Neural-network predictions.

When Mn2PdInGa (P4/mmm) is calculated with ML-r2SCAN, the Im ε_inter at ħω = 1.25 eV is 22.6.

When KNd2AuS4 (Cmcm) (300 K) is calculated with ML-r2SCAN+rVV10, the 50% thermal conductivity accumulation frequency is 36.3 cm^-1.